LaGd$_{7}$O$_{12}$ (space group C2/c, no. 15), $\mathrm{V_{O}}$ / ML-HSE06 hybrid DFT (remark: further charges may be stable) / ε(0/-1) − E$_{v}$: 5.0 eV
AgBiSe2 (space group R-3m), Mn on Bi's site / ML-r2SCAN with HSE06 band edges (remark: further charges may be stable) / ε(0/-1) − E$_{v}$: 0.2 eV
CuAl$_{3}$As$_{2}$Se$_{2}$ (space group P$\bar{4}$m2, no. 115), $\mathrm{Co_{Al}}$ / ML-r2SCAN with HSE06 band edges (remark: further charges may be stable) / ε(0/-1) − E$_{v}$: 0.6 eV
LaCuO$_{3}$ (space group Pnma, no. 62), $\mathrm{La_{Cu}}$ / ML-DD-RSH-CAM (remark: further charges may be stable) / ε(0/-1) − E$_{v}$: 1.8 eV
LiMg$_{2}$CoFeS$_{5}$ (space group C2, no. 5), $\mathrm{Ge_{Mg}}$ / ML-HSE06 hybrid DFT (remark: further charges may be stable) / ε(0/-1) − E$_{v}$: 2.4 eV
BaMoO$_{4}$ (space group I4$_{1}$/a, no. 88), $\mathrm{Cl_{O}}$ / ML-r2SCAN with HSE06 band edges (remark: further charges may be stable) / ε(0/-1) − E$_{v}$: 5.1 eV
Al$_{2}$Ti$_{2}$O$_{7}$ (space group C2/c, no. 15), $\mathrm{Sb_{Ti}}$ / ML-r2SCAN with HSE06 band edges (remark: further charges may be stable) / ε(0/-1) − E$_{v}$: 3.9 eV
Ba$_{2}$MgSi$_{2}$O$_{7}$ (space group P$\bar{4}$2$_{1}$m, no. 113), $\mathrm{Li_{Mg}}$ / ML-DD-RSH-CAM (remark: further charges may be stable) / ε(0/-1) − E$_{v}$: 2.8 eV
CaAgScSe3 (space group P21/m), Ag on Ca's site / ML-HSE06 hybrid DFT (remark: further charges may be stable) / ε(0/-1) − E$_{v}$: 0.0 eV
C15H18N2O2Se (space group P-1), H vacancy / ML-r2SCAN+rVV10 with HSE06 band edges (remark: further charges may be stable) / ε(0/-1) − E$_{v}$: 2.5 eV
Rb3Li5Cu2O12 (space group Cm), O vacancy / ML-DD-RSH-CAM (remark: further charges may be stable) / ε(0/-1) − E$_{v}$: 3.3 eV
Li$_{3}$BS$_{3}$ (space group Pnma, no. 62), $\mathrm{Ac_{Li}}$ / ML-HSE06 hybrid DFT (remark: further charges may be stable) / ε(0/-1) − E$_{v}$: 3.8 eV
Ba$_{3}$SrZr$_{4}$Si$_{12}$O$_{36}$ (space group Pnma, no. 62), $\mathrm{Co_{Zr}}$ / ML-r2SCAN with HSE06 band edges (remark: further charges may be stable) / ε(0/-1) − E$_{v}$: 2.0 eV
Y2O3 (space group P-3m1), Mn on Y's site / ML-r2SCAN with HSE06 band edges (remark: further charges may be stable) / ε(0/-1) − E$_{v}$: 2.6 eV
corundum-type Mg$_{4}$Nb$_{2}$O$_{9}$, $\mathrm{Li_{Mg}}$ / ML-HSE06 hybrid DFT (remark: further charges may be stable) / ε(0/-1) − E$_{v}$: 0.7 eV
Sc$_{7}$Be$_{2}$Cu$_{9}$Te$_{17}$ (space group Imm2, no. 44), $\mathrm{Fe_{Cu}}$ / ML-r2SCAN+rVV10 with HSE06 band edges (remark: further charges may be stable) / ε(0/-1) − E$_{v}$: 0.9 eV
WMoSe$_{2}$S$_{2}$ (space group P$\bar{6}$m2, no. 187), $\mathrm{Nb_{W}}$ / ML-HSE06 hybrid DFT (remark: further charges may be stable) / ε(0/-1) − E$_{v}$: 0.1 eV
Dy$_{3}$Ga$_{4}$Ge$_{2}$BiO$_{13}$ (space group C2/m, no. 12), $\mathrm{In_{Bi}}$ / ML-DD-RSH-CAM (remark: further charges may be stable; 4f levels left out) / ε(0/-1) − E$_{v}$: 1.8 eV
Ga$_{4}$SbAsP$_{2}$ (space group Pmn2$_{1}$, no. 31), $\mathrm{Co_{Ga}}$ / ML-r2SCAN+rVV10 with HSE06 band edges (remark: further charges may be stable) / ε(0/-1) − E$_{v}$: 0.2 eV
MgTeO$_{4}$ (space group Pnma, no. 62), $\mathrm{Co_{Mg}}$ / ML-r2SCAN with HSE06 band edges (remark: further charges may be stable) / ε(0/-1) − E$_{v}$: 4.3 eV
Ca$_{3}$Ga$_{2}$As$_{4}$ (space group C2/c, no. 15), $\mathrm{Zn_{Ga}}$ / ML-HSE06 hybrid DFT (remark: further charges may be stable) / ε(0/-1) − E$_{v}$: 0.0 eV
TbNbO$_{4}$ (space group I4$_{1}$/a, no. 88), $\mathrm{V_{Nb}}$ / ML-HSE06 hybrid DFT (remark: further charges may be stable; 4f levels left out) / ε(0/-1) − E$_{v}$: 2.3 eV
ferroelectric colemanite (CaB$_{3}$O$_{4}$(OH)$_{3}$·H$_{2}$O), $\mathrm{Li_{Ca}}$ / ML-HSE06 hybrid DFT (remark: further charges may be stable) / ε(0/-1) − E$_{v}$: 1.1 eV
Ca$_{2}$MgSb$_{2}$ (space group Cmc2$_{1}$, no. 36), $\mathrm{Cr_{Mg}}$ / ML-r2SCAN+rVV10 with HSE06 band edges (remark: further charges may be stable) / ε(0/-1) − E$_{v}$: 0.5 eV